Formula  Symmetry  Functional  Hole effective mass along c [m₀]
MnN$_{4}$O$_{12}$  Pbcn, no. 60  ML-r2SCAN+U  11.4
Cs2PbTa2O7  I4/mmm  ML-DFT-r2SCAN  8.8
La$_{2}$LuNb$_{2}$BiO$_{11}$  C222$_{1}$, no. 20  ML-DFT-r2SCAN  2.31
BiIn2Se4  P4/nnc  ML-r2SCAN+rVV10  1.79
CaAu2SiS4  I222  ML-r2SCAN+rVV10  0.49
TiGe$_{2}$O$_{6}$  P4$_{2}$/mnm, no. 136  ML-DFT-r2SCAN  1.99
NaAlSiO$_{4}$  P$\bar{1}$, no. 2  ML-DFT-r2SCAN  4.7
Sr15Mg7UTe2O29  Cmce  ML-DFT-r2SCAN  4.6